Neural-network predictions:

Task: estimate the ML-r2SCAN with HSE06's shift result for amorphous SiO₂–Al₂O₃–CaO (62.4 mol% SiO₂, 15.6 mol% Al₂O₃, 22 mol% CaO) (remark: a learned potential made the glass; this method failed a lab check).
Answer: predicted optical band gap (Tauc) 6.63 eV

Task: estimate the ML-HSE06 result for Ba3CaTe4 [Cmmm].
Answer: predicted bandgap energy 2.22 eV

Q: What does ML-r2SCAN+rVV10 give for amorphous La₂₁Si₁₀Sb₄₇S₂₂ (at.%) (remark: a learned potential made the glass)?
A: The Young's modulus is 40.0 GPa.

Task: estimate the ML-r2SCAN result for Cu₃Ni₃Ga₂B [P-62m].
Answer: free-carrier plasma frequency 4.65 eV

Task: estimate the ML-PBEsol result for Ir₂Mn₃Si [P6₃/mmc].
Answer: bulk modulus B 261 GPa

Q: What does ML-r2SCAN give for a neutral As vacancy in MgRh5As [P4/mmm] (As-rich)?
A: The defect formation energy is 3.81 eV.

Q: What does ML-r2SCAN give for NaBaAlWO₆ [F-43m]?
A: The average electron effective mass is 1.20 m₀.

Task: estimate the ML-r2SCAN result for Ti₄₆Nb₁₇Al₆P₃₁ glass (at.%) (remark: a learned potential made the glass).
Answer: mass density 5.26 g/cm^3

Task: estimate the ML-r2SCAN with HSE06's shift result for amorphous Al₀.₄₃Hf₀.₃₈Si₀.₁₉O₀.₇₁N₀.₇₁ (remark: a learned potential made the glass; this method failed a lab check).
Answer: predicted optical band gap (Tauc) 3.92 eV

Q: What does ML-DD-r2SCANH with spin-orbit coupling give for KGaBr₄ [Pnma]?
A: The predicted bandgap energy is 6.56 eV.

Task: estimate the ML-r2SCAN+rVV10 result for B13H19NO7 [P21].
Answer: average electron effective mass 10.5 m₀

Q: What does ML-HSE06 give for Li₆MgGeTe₂ [P4₂/mnm]?
A: The predicted bandgap energy is 1.29 eV.

Task: estimate the ML-r2SCAN result for Ca₃Pt₄Al₇ [R-3m].
Answer: shear modulus μ 48.9 GPa

Q: What does ML-r2SCAN+rVV10 give for monolayer MoSSe (S side down) on Ir(111)?
A: The unrelaxed work of adhesion is 1.41 J m-2.

Task: estimate the ML-r2SCAN result for SrTaOF₅ [Pmmn] (remark: without LO-TO splitting).
Answer: ω_max(Γ) 887 cm⁻¹

Task: estimate the ML-r2SCAN result for a (102) slab of CoIrPt₂ [P4/mmm].
Answer: work function φ 5.35 eV

Task: estimate the ML-DD-r2SCANH with spin-orbit coupling result for Ag₂AsAlO₄ [Pc].
Answer: predicted bandgap energy 3.34 eV

Q: What does ML-r2SCAN give for a (0001) slab of Mn₂BCr₃Se₈ [R-3m] (from the bulk band edges)?
A: The E_vac − E_VBM is 5.76 eV.

Q: What does ML-r2SCAN+rVV10 give for a (10-10) slab of Tl₃InS₂ [P31m]?
A: The surface energy is 0.34 J m-2.

Q: What does ML-HSE06 on a learned potential's paths give for O vacancy diffusion in Sr₂AlSbO₆ [C2/m] (ion charge: -2, path: the easiest)?
A: The migration barrier is 0.66 eV.

Q: What does ML-r2SCAN with HSE06 band edges give for Sc incorporated on the La sublattice (ScLa) in BaLa₂ZnS₅ [I4/mcm] (remark: further charges may be stable)?
A: The trap level Et − Ev (0/+1) is 0.18 eV.

Q: What does ML-r2SCAN give for Ba3SbHf2O9 [P-3m1]?
A: The formation enthalpy is -3.15 eV atom⁻¹.

Task: estimate the ML-r2SCAN result for RaCa₂MgSi₂O₈ [P-3] (remark: without LO-TO splitting).
Answer: ω_max(Γ) 996 cm⁻¹

Task: estimate the ML-r2SCAN+rVV10 result for a neutral O vacancy in Ba4LaO5 [I4] (O-rich).
Answer: defect formation energy 6.67 eV

Task: estimate the ML-r2SCAN+rVV10 result for the (001) surface of Zr5ZnBi3 [I4mm].
Answer: work function φ 3.68 eV

Q: What does ML-r2SCAN+rVV10 give for La₃SnSb₂ [Immm]?
A: The free-carrier plasma frequency is 2.77 eV.

Q: What does ML-r2SCAN give for Si₂YO₂ [I4/mmm]?
A: The bulk modulus B is 109 GPa.

Task: estimate the ML-r2SCAN+rVV10 result for single-layer GaTe supported on NiSi₂(110).
Answer: unrelaxed work of adhesion 0.34 J m-2

Q: What does ML-HSE06 give for S on F's site in K12Be8Cl21F7 [P-1] (remark: further charges may be stable)?
A: The trap level Et − Ev (0/+1) is 2.21 eV.

Q: What does ML-r2SCAN give for KBi3O2(AsO4)2 [C2/m]?
A: The average electron effective mass is 0.77 m₀.

Task: estimate the ML-r2SCAN+rVV10 with HSE06 band edges result for palmierite-type Ba₃P₂O₈(0001) covered by 1T-PdTe₂(0001) (remark: this method failed a lab check).
Answer: Schottky barrier height for electrons 5.48 eV

Task: estimate the ML-r2SCAN result for the (211) surface of Si5Co2Os8Al5 [P4/mmm].
Answer: work function φ 4.81 eV